a-Ga$_{0.6}$Hf$_{0.4}$O$_{1.7}$/4H-SiC gate stack by ML-r²SCAN with hybrid band edges, after melting in r²SCAN (remark: this method failed a lab check) => conduction band discontinuity (Ga$_{0.6}$Hf$_{0.4}$O$_{1.7}$ relative to 4H-SiC) -0.08 eV
a-Y$_{0.8}$B$_{0.2}$O$_{1.63}$Ta$_{0.18}$/InGaAs$_2$ gate stack by ML-r²SCAN with hybrid band edges (remark: a learned potential made the glass; this method failed a lab check) => conduction band discontinuity (Y$_{0.8}$B$_{0.2}$O$_{1.63}$Ta$_{0.18}$ relative to InGaAs$_2$) 2.84 eV